Neural-network predictions for real and hypothetical materials (not simulated directly):

ML-HSE06 hybrid DFT gives a hydrogen interstitial in RbKPt (No. 194) (remark: further charges may be stable) a transition level above valence band (+1/0) of 1.3 eV.

ML-HSE06 hybrid DFT predicts that a native indium interstitial in MgIn2S4 (No. 227) (remark: further charges may be stable) has a transition level above valence band (+1/0) of 2.7 eV.

ML-r²SCAN with HSE06 band edges gives a hydrogen interstitial in GeO2 (No. 60) (remark: further charges may be stable) a transition level above valence band (+1/0) of 4.0 eV.

ML-HSE06 hybrid DFT gives substitutional europium on the strontium site in SrLaAsSe (No. 160) (remark: further charges may be stable) a transition level above valence band (+1/0) of 0.3 eV.

ML-r²SCAN+rVV10 with HSE06 band edges gives substitutional carbon on the arsenic site in As2S3 (No. 14) (remark: further charges may be stable) a transition level above valence band (+1/0) of 0.8 eV.

ML-HSE06 hybrid DFT predicts that substitutional barium on the cadmium site in BeCdSi2P4 (No. 82) (remark: further charges may be stable) has a transition level above valence band (+1/0) of 0.3 eV.

ML-HSE06 hybrid DFT predicts that substitutional iodine on the selenium site in In6Se7 (No. 11) (remark: further charges may be stable) has a transition level above valence band (+1/0) of 0.3 eV.

ML-HSE06 hybrid DFT predicts that a native calcium interstitial in Ca2GeS4 (No. 40) (remark: further charges may be stable) has a transition level above valence band (+1/0) of 3.0 eV.